Crystal	Symmetry	Case	Method	Remark	Result
non-crystalline SiO2–La2O3–Ga2O3 (80.2 mol% SiO2, 12 mol% La2O3, 7.8 mol% Ga2O3)	-	-	ML-r2SCAN+rVV10	a learned potential made the glass	Young's modulus 68 GPa
CaHf2	Fmmm	-	ML-r2SCAN	-	shear modulus 32 GPa
ZrCrS4	C2/c, no. 15	-	ML-r2SCAN+rVV10	-	predicted band gap 0.0 eV
KGeGa6	P4/mmm, no. 123	(101) facet	ML-r2SCAN	-	work function 3.2 eV
Ag2HfSn	P4/mmm, no. 123	(111) facet	ML-RPBE	-	adsorption energy of C by RPBE 2.4 eV
AlGaAs (Al content 25%)/AlAsP (P content 81.25%) heterojunction, pseudomorphic on GaAs(110)	-	-	ML-HSE06 + SOC	this method failed a lab check	electron barrier from the first layer into the second -0.3 eV
In0.9375Al0.0625As0.875Sb0.125/In0.9375Al0.0625As0.5P0.5 heterojunction, pseudomorphic on InAs(110)	-	-	ML-HSE06 + SOC	this method failed a lab check	electron barrier from the first layer into the second 0.1 eV
B7O2F17	C2/c	-	ML-r2SCAN	-	shear modulus 7 GPa
Na2Sr2Al7Zn2P12	R3m, no. 160	-	ML-DD-RSH-CAM with spin-orbit coupling	-	predicted band gap 0.8 eV
CaZrO3/KTaO3 on SrTiO3(001)	-	-	an ML model of a dielectric-dependent hybrid + SOC	this method failed a lab check	electron barrier from the first layer into the second -2.3 eV
non-crystalline Se77Te14Si9	-	-	an ML model of a learned potential	-	density 4.1 g/cm³
crystalline HfC on amorphous SiO2	-	-	ML-r2SCAN	a learned potential made the glass	unrelaxed work of separation 1.0 J/m²